Zr₆Sc₃N₈ (space group No. 156) | ML-DFT-r2SCAN | interband ε2 (2 eV): 8